Estimates, from a fitted model

# ML-estimated band gap [electron volts]; ML-estimated volume modulus [GPa]; ML-estimated volume per atom [Å³/atom]; ML-estimated thermal conductivity k [W/(m K)]
CdHg3C6S6N6Cl1.92I0.08 = 3.47, 14, 21.2, 1.12
Co0.08Ru0.92S1.92 = 1.20, 180, 14.71, 13.3
NdY3O6 = 5.28, 150, 15.23, 4.86
HfSe1.34O0.66 = 1.74, 80, 19.52, 3.13
Li2Ti0.75Sn0.25Se3 = 1.34, 32, 21.7, 1.02
La3NaGeSe7 = 2.16, 51, 25.9, 0.75
Li0.15Na0.85AsSe2 = 1.71, 22, 25.2, 0.77
Au0.9Nd0.1PdF6 = 1.66, 22, 14.36, 1.70
CsFeZnTe3 = 0.86, 19, 34.1, 1.01
Bi0.7LiMgNi0.3 = 0.19, 42, 20.3, 6.7
Bi0.62Sb0.38SeI = 1.37, 23, 31.9, 0.60
K5Ta3Fe2O13 = 2.32, 110, 13.81, 3.47
Al3GaTe6 = 1.48, 30, 31.3, 1.41
KTaC3N3 = 3.71, 22, 18.11, 2.15
Rb1.2K1.8Tb2DyTe6 = 2.07, 29, 36.0, 1.16
YbFePt2O5 = 1.28, 200, 11.81, 4.90
Cd0.95Al0.05O = 2.73, 140, 13.22, 5.6
K6HgO4 = 2.49, 35, 21.0, 1.58
LiAg3TiS4 = 2.07, 41, 21.7, 0.76
F6Sr4Te = 4.52, 59, 19.15, 1.98
CeS0.96Pt0.04F = 1.96, 100, 18.59, 2.25
cubic Rb2SiI2Br4 (Fm-3m, No. 225) = 2.63, 12, 36.0, 0.395
Ba2CdSn3Sb6 = 0.17, 42, 32.7, 0.76
Tb3ScP2O11 = 6.19, 150, 12.21, 3.14
Sm2TiZnO6 = 3.48, 160, 11.88, 2.34
DyInO3 = 3.65, 170, 13.99, 9.1
Sb4TeF16 = 4.16, 18, 16.73, 0.81
KBa2Nb3O10 = 3.28, 100, 14.77, 1.78
Na4.85K0.15GeAs3 = 1.27, 26, 24.9, 1.20
AgCd2In0.97Ga0.03S4 = 1.89, 55, 24.7, 1.83
tetragonal AgAl0.98Ga0.02Te2 (I-42d, No. 122) = 2.19, 44, 29.6, 1.17
Cs2BaZnPd2Cl10 = 2.18, 16, 30.0, 0.59